glassy As49Sb22Se13Te16 / ML-HSE06 (remark: a learned potential made the glass) / predicted band gap excluding tail states: 1.4 eV
Ra(110) [Im-3m] grown on Bi2GeO5(100) [Cmc2_1] / ML-r²SCAN+rVV10 (remark: this method failed a lab check) / W_sep: 2.2 J/m2
Rb2NaAgBiI7 [P3_1] / ML-r2SCAN / ion-clamped dielectric constant (r²SCAN): 4.3
Ir(001) bonded to Si2N2O(010) (sinoite type) / ML-r²SCAN+rVV10 with HSE06 band edges / Schottky barrier Φ_n: 4.5 eV
MnRe4 [Fmmm], (110)-oriented surface / ML-r2SCAN / surface energy σ: 3.2 J/m2
Ba2ScAlO5 [P63/mmc], Ba migration by the vacancy mechanism, charge: 2, path: the easiest / ML-HSE06 on a learned potential's paths / migration barrier: 1.9 eV
glassy Ba0.71Ta0.29O1.435 / ML-r²SCAN with HSE06's shift (remark: a learned potential made the glass; this method failed a lab check) / predicted Tauc bandgap E_g: 4.8 eV
BaAu2SnSe4 [C2221] / ML-r²SCAN+rVV10 / CBM effective mass: 0.4 m_e
amorphous Si84Al7Co5C4 oxide / ML-r²SCAN+rVV10 (remark: a learned potential made the glass) / mass density: 2.3 g cm⁻³
Mn2FeGeO6 [Pna2_1], (320)-oriented surface / an ML model of the study of adsorption in HSE06+D4 (starting from r²SCAN+rVV10's structures) / S* adsorption energy ΔE_ads (hybrid DFT, HSE06+D4): -0.2 eV
Zr4NiGe [P4/mcc] / ML-r2SCAN / shear elastic modulus: 42 GPa
amorphous La0.6Ge0.4O1.03N0.44/GaN gate stack / ML-r²SCAN with hybrid band edges (remark: a learned potential made the glass; this method failed a lab check) / conduction-band offset ΔE_c (La0.6Ge0.4O1.03N0.44 relative to GaN): 1.2 eV
HgBeO2 [I-42d] / ML-r2SCAN / ion-clamped dielectric constant (r²SCAN): 5.9
BaIn4O7 [Cmcm], (010)-oriented surface / ML-r2SCAN / surface energy σ: 1.0 J/m2
monolayer BiOI on Ta(111) / ML-r²SCAN+rVV10 with HSE06 band edges (remark: this method failed a lab check) / Schottky barrier Φ_n: -0.7 eV
ZnS(110) [F-43m] grown on CuGaSe2(101) [I-42d] / ML-r²SCAN+rVV10 (remark: this method failed a lab check) / W_sep: 0.5 J/m2
W3NiRh4 [I4/mmm], (110)-oriented surface / ML-r2SCAN / work function Φ: 4.6 eV
Ga4Al2O9 [C2/m], (100)-oriented surface / ML-RPBE / E_ad of N using RPBE: 3.4 eV
ZrFe6Al6 [Immm], (132)-oriented surface / ML-r2SCAN / work function Φ: 4.3 eV
CaZrV2O8 [I-4m2], nitrogen-for-oxygen substitution (N_O) / ML-HSE06 (remark: further charges may be stable) / ε(0/-) − E_v: 2.0 eV
GaTiAsO6 [P-31c] / ML-r²SCAN, quasi-harmonic to first order / mean linear thermal expansion coefficient at 300 K from r2SCAN: 7 ppm/K
Cu4Ni5RuS12 [R3m] / ML-r2SCAN / free-carrier plasma frequency: 2.0 eV
amorphous Al62Si29Sc9 oxide / an ML model of a learned potential / mass density: 2.8 g cm⁻³
amorphous S51Bi40La9 oxide / ML-r²SCAN+rVV10 (remark: a learned potential made the glass) / mass density: 5.6 g cm⁻³
glassy Al0.62Nb0.31P0.07O1.88 / ML-r²SCAN+rVV10 (remark: a learned potential made the glass) / mass density: 3.7 g cm⁻³
CaLaNb2O3N3 [P1], (100)-oriented surface / ML-r2SCAN / surface energy σ: 1.4 J/m2
PtTiS4 [C2/m] / ML-HSE06 / predicted E_g: 1.0 eV
Sr2GdSbO6 [P2_1/c], migration of the antimony vacancy, ion charge: 3, path: the easiest / ML-r²SCAN on a learned potential's paths / migration barrier: 2.8 eV
KZnTa2O6 [Fm-3m] / ML-r²SCAN+rVV10 / predicted E_g: 0.0 eV
BaSn2O3 [Pnma] / ML-r²SCAN and r²SCAN+rVV10 / low-frequency dielectric constant: 13
amorphous Hf96Ta4 oxide / ML-r²SCAN+rVV10 (remark: a learned potential made the glass) / E-modulus: 150 GPa
tin (Sn) [Fd-3m], dilute Ca impurity / ML-r2SCAN / enthalpy of dissolution of the solute from its elemental form: -0.2 eV